{"compound": "orthorhombic OsK₂F₈", "space_group": "Imm2", "method": "ML-r2SCAN shifted to the HSE06 gap + spin-orbit coupling", "n_∞": 1.537}
{"compound": "rhombohedral CdPbF₆", "space_group": "R3̄", "method": "ML-r2SCAN shifted to the HSE06 gap", "n_∞": 1.569}
{"compound": "monoclinic TaCu₂PO₇", "space_group": "Cm", "method": "ML-r2SCAN shifted to the HSE06 gap", "n_∞": 1.89}
{"compound": "orthorhombic ZrCrAgSe₄", "space_group": "Ima2", "method": "ML-r2SCAN shifted to the HSE06 gap", "n_∞": 3.30}